Hg0.375Mg0.625Te/CdTe on CdTe(001) | ML-HSE06 + spin-orbit coupling (remark: this method failed a lab check) | conduction band discontinuity ΔEc (positive if higher in the second layer): -0.02 eV
In0.6875Ga0.3125As/AlAs0.6875P0.3125 on InP(001) | ML-HSE06 + spin-orbit coupling (remark: this method failed a lab check) | conduction band discontinuity ΔEc (positive if higher in the second layer): 0.58 eV
Zn0.875Mg0.125Se0.25Te0.75/In0.875Al0.125As0.3125P0.6875 heterostructure, strained to InP (001) | ML-HSE06 + spin-orbit coupling (remark: this method failed a lab check) | conduction band discontinuity ΔEc (positive if higher in the second layer): -0.79 eV
Si/Zn0.5Mg0.5S0.5Se0.5 heterostructure, strained to Ge (110) | ML-HSE06 + spin-orbit coupling (remark: this method failed a lab check) | conduction band discontinuity ΔEc (positive if higher in the second layer): 0.38 eV
MgZnO (12.5% Mg)/InAlN (18.75% In) heterostructure, strained to GaN (0001) | ML-HSE06 + spin-orbit coupling (remark: this method failed a lab check) | conduction band discontinuity ΔEc (positive if higher in the second layer): 0.52 eV
In0.125Ga0.875As0.625P0.375/AlP heterostructure, strained to GaAs (001) | ML-HSE06 + spin-orbit coupling (remark: this method failed a lab check) | conduction band discontinuity ΔEc (positive if higher in the second layer): -0.39 eV
Al0.75Ga0.25As0.875Sb0.125/GaAs heterostructure, strained to InP (001) | ML-HSE06 + spin-orbit coupling (remark: this method failed a lab check) | conduction band discontinuity ΔEc (positive if higher in the second layer): -0.50 eV
In0.5Ga0.5As0.25P0.75/GaAs heterostructure, strained to Si (001) | ML-HSE06 + spin-orbit coupling (remark: this method failed a lab check) | conduction band discontinuity ΔEc (positive if higher in the second layer): 0.08 eV
InGaAs (56.25% In)/AlAsSb (43.75% Sb) heterostructure, strained to In0.75Al0.25As (001) | ML-HSE06 + spin-orbit coupling (remark: this method failed a lab check) | conduction band discontinuity ΔEc (positive if higher in the second layer): 0.90 eV
Hg0.6875Cd0.3125S0.0625Se0.9375/CdSeTe (50% Te) heterostructure, strained to GaSb (001) | ML-HSE06 + spin-orbit coupling (remark: this method failed a lab check) | conduction band discontinuity ΔEc (positive if higher in the second layer): 1.03 eV
Al0.125Ga0.875As0.6875Sb0.3125/AlAs on In0.535Al0.465As(001) | ML-HSE06 + spin-orbit coupling (remark: this method failed a lab check) | conduction band discontinuity ΔEc (positive if higher in the second layer): 0.16 eV
Ge/HgZnS (43.75% Hg) heterostructure, strained to Ge (001) | ML-HSE06 + spin-orbit coupling (remark: this method failed a lab check) | conduction band discontinuity ΔEc (positive if higher in the second layer): -0.53 eV
Zn0.1875Cd0.8125Se/Cd0.5Mg0.5S on Zn0.125Cd0.875Se(001) | ML-HSE06 + spin-orbit coupling (remark: this method failed a lab check) | conduction band discontinuity ΔEc (positive if higher in the second layer): 0.63 eV
GaSb/In0.4375Al0.5625Sb on Al0.625Ga0.375Sb(001) | ML-HSE06 + spin-orbit coupling (remark: this method failed a lab check) | conduction band discontinuity ΔEc (positive if higher in the second layer): 0.48 eV
Si0.75Ge0.25/Si0.71875Ge0.28125 on Si0.5Ge0.5(001) | ML-HSE06 + spin-orbit coupling (remark: this method failed a lab check) | conduction band discontinuity ΔEc (positive if higher in the second layer): 0.03 eV
AlGaAs (37.5% Al)/InP heterostructure, strained to GaAs (001) | ML-HSE06 + spin-orbit coupling (remark: this method failed a lab check) | conduction band discontinuity ΔEc (positive if higher in the second layer): -0.47 eV